At the ML-r²SCAN level, B1 Co1 Ga1 Mn2 Pd3 (space group Immm, #71) shows a free-carrier plasma frequency of 3.70 eV. According to ML-r2SCAN with HSE06 band edges, NiP3 on 3C-SiC(110) (remark: this method failed a lab check) has a Schottky barrier height for electrons of 0.23 eV. According to ML-r²SCAN, a dilute Zr impurity in fcc Ga has a solution enthalpy referenced to the pure solute element of -1.33 eV. According to ML-r2SCAN+rVV10, bilayer AlOH (remark: this method failed a lab check) has a work of separation of 0.539 J/m². According to ML-r²SCAN, Ca2Mg6In4Ag14Se21 (space group P21/c) has an estimated electronic band gap of 0.82 eV. At the ML-r2SCAN+rVV10 level, Rb6NaH3Cl2 (space group C2/m) shows an effective mass (holes) of 3.8 m_e. At the ML-r2SCAN+rVV10 with HSE06 band edges level, monolayer BiOBr on ZrSiSe (remark: this method failed a lab check) shows a Schottky barrier height for electrons of 0.06 eV. At the ML-r²SCAN level, Ge2 Hf7 N20 Nb4 Y4 (space group C2/m, #12) shows an enthalpy of formation of -1.52 eV per atom.